Estimates, from a fitted model

# ML-estimated atomic volume Ω [Å³ per atom]; ML-estimated polycrystalline shear modulus [GPa]
PbW5Se8 (P21/c): 21.7, 24.2
Mg15Sn5Ge2: 24.5, 36.1
europium gadolinium magnesium sulfide (EuGd₂MgS₅): 22.6, 36.3
K2EuCdAs2 (Pmc21): 29.4, 18.3
GdLa₂BrO₄: 18.31, 40.1
Cu₂Si₅H₄SIN: 17.49, 15.4
SeOsSn: 19.61, 78
NaHoMgWO₆: 11.53, 70